Machine-learning estimates for materials that may not exist.

Nb13Ir3 (010) [Amm2] / ML-DFT-r2SCAN / surface energy: 2.57 J/m²
CuSbAuO3F2 [P-1] / ML-r2SCAN and HSE06 / static permittivity: 7.2
TcSeS [R3m] / ML-DFT-HSE06 / electronic permittivity: 12.6
Ba3MgAg3Sb6Pb2 (116) [I-4m2] / ML-r2SCAN+rVV10 / surface energy: 0.63 J/m²
CaScCrGe2PbO10 [R3m] / ML-r2SCAN, quasi-harmonic to first order / mean linear thermal expansion at 300 K by r2SCAN: 7.4 10⁻⁶/K
As [R-3m], dilute Rh impurity / ML-r2SCAN+rVV10 / heat of solution from its element: 0.00 eV
film of ZrO2 (110) [Fm-3m] on GdGaO3 (001) [Pnma], fit 3 / ML-r2SCAN+rVV10 (remark: this method failed a lab check) / work of separation: 2.23 J/m²
NaGa3Zr2Si2O12 [P-4m2], (001) surface / ML-DFT-r2SCAN / surface energy: 0.91 J/m²